Surrogate-model predictions for known or invented materials (not simulated directly).

Calculations on orthorhombic Al3NSi (space group Cmcm) with ML-r2SCAN yield an αV/3 at 300 K of 11 10⁻⁶/K. With ML-HSE06 + SOC, we obtain for the Ga0.3125In0.6875As/Cd0.25Mg0.75S0.625Se0.375 heterojunction on a (001) InP substrate (remark: this method failed a lab check) a CBM of Cd0.25Mg0.75S0.625Se0.375 relative to In0.6875Ga0.3125As of 0.9 eV.